Estimated by a model fitted to DFT

When body-centered cubic W(110) on top of cubic K2SiF6(110) is calculated with ML-r2SCAN+rVV10 (remark: this method failed a lab check: work of separation), the ideal work of separation is 0.5 J/m2.

We ran ML-r2SCAN+rVV10 on α-V3S(100) on top of tetragonal PrOCl(001) (remark: this method failed a lab check: work of separation) and found that its ideal work of separation is 0.8 J/m2.

When cubic RbI(100) on top of bixbyite Lu2O3(100) is calculated with ML-r2SCAN+rVV10, the ideal work of separation is 0.7 J/m2.

We ran ML-r2SCAN+rVV10 on CsCl-type TiTc(100) on top of tetragonal Mo2N(001) and found that its ideal work of separation is 6.2 J/m2.

We ran ML-r2SCAN+rVV10 on P4/nmm HfSiS(001) on P63/mmc MoTe2(0001) (remark: this method failed a lab check: work of separation) and found that its ideal work of separation is 0.3 J/m2.

We ran ML-r2SCAN+rVV10 on tetragonal Hf2Ge(101) on top of bct In(101) and found that its ideal work of separation is 2.1 J/m2.

We ran ML-r2SCAN+rVV10 on L12 Ni3Si(110) on top of cuprite Cu2O(110) (remark: this method failed a lab check: work of separation) and found that its ideal work of separation is 3.1 J/m2.

When Fm-3m VN(100) on Pm-3m RuAl(110) is calculated with ML-r2SCAN+rVV10, the ideal work of separation is 2.9 J/m2.

We ran ML-r2SCAN+rVV10 on P63/mmc Mo2GaC(0001) on P4/mmm FePd(001) and found that its ideal work of separation is 5.2 J/m2.

When D0a Cu3Al(021) on top of orthorhombic Ag3Sn(100) is calculated with ML-r2SCAN+rVV10, the ideal work of separation is 2.2 J/m2.

We ran ML-r2SCAN+rVV10 on orthorhombic perovskite SrNbO3(010) on top of hexagonal close-packed Os(10-10) and found that its ideal work of separation is 3.6 J/m2.

We ran ML-r2SCAN+rVV10 on α-Li2O(111) on top of trigonal HfS2(0001) and found that its ideal work of separation is 0.4 J/m2.